crystal	space group	case	functional	remark	result
MgTiV2O8	Cmm2	-	ML-r2SCAN	-	formation enthalpy -2.77 eV atom⁻¹
KAlTaO$_{3}$F$_{3}$	I2$_{1}$2$_{1}$2$_{1}$	-	ML-r²SCAN0	-	ε(0) 10.0
La$_{6}$Be$_{3}$H$_{16}$C$_{22}$O$_{18}$	P-6m2	-	ML-r²SCAN+rVV10	-	estimated band gap E$_{g}$ 2.69 eV
I4/mmm diplatinum silicide (100) grown on P-4m2 AlInAs$_{2}$(100) [zincblende (110)]	-	-	ML-r²SCAN+rVV10	this method failed a lab check	work of separation (WoS) 1.86 J/m^2
amorphous Si92N8 oxide	-	-	ML-r²SCAN+rVV10	a learned potential made the glass	Young's modulus 71 GPa
Y2AlBiO6	P-1	-	ML-r2SCAN	-	ε(0) 25.3
(GeH$_{3}$)(H$_{2}$Se)$_{7}$(Ge$_{4}$Se$_{4}$)$_{4}$	P1	-	ML-r²SCAN+rVV10	-	modulus of rigidity (G) 7.6 GPa
Sc (scandium)	P6$_{3}$/mmc	dilute Pb impurity	ML-r2SCAN	-	solution energy relative to the elemental solute -1.42 eV
non-crystalline Ge$_{51}$S$_{39}$Se$_{10}$	-	-	ML-r2SCAN	a learned potential made the glass	static dielectric constant ε$_{0}$ 18.4
Al$_{2}$P$_{2}$O$_{7}$F$_{2}$	P6$_{1}$22	-	ML-HSE06	-	estimated band gap E$_{g}$ 7.91 eV
ScTi$_{5}$In$_{2}$	Amm2	-	ML-r2SCAN	-	formation enthalpy -0.20 eV atom⁻¹
tungsten(110)/tantalum pentoxide (100)	-	-	ML-r²SCAN+rVV10	this method failed a lab check	interfacial cleavage energy 1.93 J/m^2
TcAu$_{5}$	C2/m	-	ML-r2SCAN	-	modulus of rigidity (G) 29.6 GPa
IrAg$_2$RbCl$_6$	R$\bar{3}$, No. 148	-	ML-r²SCAN+rVV10	-	hole effective mass m$_{h}$* 4.5 mₑ
Ca$_{3}$ZrSi$_{2}$O$_{9}$	P2$_{1}$/c	Ho atom occupying a Ca lattice site, optimal growth conditions for forming the defect	ML-r²SCAN with HSE06 band edges	further charges may be stable	defect formation enthalpy with the Fermi energy at midgap -0.94 eV
Cs$_{5}$SiAs$_{3}$	P2$_{1}$2$_{1}$2$_{1}$	Ge atom occupying an As lattice site, optimal growth conditions for forming the defect	ML-r²SCAN+rVV10 with HSE06 band edges	further charges may be stable	defect formation enthalpy with the Fermi energy at midgap 0.65 eV
Ga$_{2}$AsSb(110) covered by Mg$_{2}$Er	-	-	ML-r²SCAN with HSE06 band edges	this method failed a lab check; 4f levels left out	electron Schottky barrier 0.02 eV
Al$_{2}$Se$_{2}$IBr	Cm	T = 300 K	ML-r²SCAN+rVV10	-	κ$_{L}$ (isotopically pure) 2.61 W/m-K
GaGeTe	R-3m	(10-14) surface	an ML model of the study of adsorption in HSE06 (starting from r²SCAN+rVV10's structures)	-	energy of oxygen adsorption with the Heyd–Scuseria–Ernzerhof (HSE06) functional 0.90 eV
non-crystalline Zr$_{0.63}$Lu$_{0.19}$La$_{0.12}$Hf$_{0.06}$O$_{1.845}$	-	-	ML-r²SCAN+rVV10	a learned potential made the glass	ρ 6.50 g cm⁻³
a-ZrO$_{2}$/crystalline TaBiN$_{2}$ interface, with 4.5 O/nm² at the interface	-	-	ML-r2SCAN	a learned potential made the glass; this method failed a lab check	metal gate effective work function 4.50 eV
Ba$_{2}$SrNpO$_{6}$	P2$_{1}$/c	-	ML-r2SCAN	-	estimated band gap E$_{g}$ 2.36 eV
SiS$_{2}$ (silicon(IV) sulfide)	I-42d	H interstitial	an ML model of the study of a defect (r²SCAN, against HSE06's band edges)	further charges may be stable	defect formation energy E$_{f}$ (E$_{F}$ at midgap, most favorable chemical potentials) 1.68 eV
non-crystalline Si$_{0.69}$Ge$_{0.22}$P$_{0.09}$O$_{2.045}$	-	-	ML-r²SCAN with HSE06's shift	a learned potential made the glass; this method failed a lab check	estimated band gap energy by the Tauc method 6.05 eV